# Estimates from a network trained on simulations for real and hypothetical materials (not simulated directly)

When the (100) facet of orthorhombic SrBi<sub>2</sub>N<sub>4</sub> (space group Pnnm) is calculated with ML-DFT-r2SCAN, the work function is 3.6 eV.
When the (11-20) surface of Sc5SiPdC (space group R-3c) is calculated with ML-DFT-r2SCAN, the work function is 2.7 eV.